Learned estimates of DFT results for known or invented materials (not calculations):

film of cubic BeS(110) on fergusonite PrNbO4(010)
functional: ML-r2SCAN+rVV10 with HSE06 band edges
remark: 4f levels left out
valence offset (film less substrate): 2.2 eV

hexagonal YCuO2(11-22) on top of rhombohedral CsGeI3(11-20)
functional: ML-r2SCAN+rVV10
remark: this method failed a lab check
work of separation: 0.6 J/m²

amorphous Si57Sr28Al15 oxide
functional: ML-DFT-r2SCAN
remark: a learned potential made the glass
estimated gap with tail states: 4.4 eV

Pr(CN2)F (space group Cmcm), (170) surface
functional: ML-r2SCAN+rVV10
remark: 4f levels left out
ionization potential: 5.7 eV